Estimates, from a fitted model

# ML-estimated mean atomic volume [Å³/atom]; ML-estimated heat of formation [eV/atom]; ML-estimated Youngs modulus [GPa]; ML-estimated melting point [kelvin]; ML-estimated Debye temperature [K]
BMnNd (No. 194) is 16.88, -0.33, 90, 1409, 281
AsO5V2 is 12.17, -2.2, 100, 1366, 414
InLaS3 is 22.9, -1.6, 76, 1478, 277
O6SSiSr is 11.90, -2.6, 120, 1320, 522
ErO3Re is 12.07, -2.6, 200, 2045, 380
Dy3NiAu5 is 19.88, -0.73, 100, 1543, 202
BrCuH4O5P is 11.24, -1.4, 43, 663, 322
ClCrO4Y2 is 14.03, -3.2, 150, 2328, 450
Co2CaBr8O8 is 22.0, -0.79, 28, 620, 190
HO5PrSe is 12.75, -2.0, 80, 1070, 353
Gd2O17Sr6Ti4 is 13.31, -3.5, 200, 2183, 483
Bi2Co4Nd is 17.63, -0.20, 100, 1308, 229
Rb2S7Te2 (No. 4) is 29.2, -0.48, 22, 643, 169
cadmium selenate is 13.36, -1.1, 71, 1045, 308
O19Sr7Ta4 is 14.91, -3.3, 130, 2159, 358
La0.3Yb0.7As is 25.1, -1.4, 90, 1939, 238